Surrogate-model predictions for known or invented materials (not simulated directly).

ML-r²SCAN with HSE06 band edges predicts that a P-on-As substitution in PtSi3As2 (P1) (at the defect's most favorable μ limit) (remark: further charges may be stable) has a defect formation enthalpy with the Fermi energy at midgap of 0.0 eV.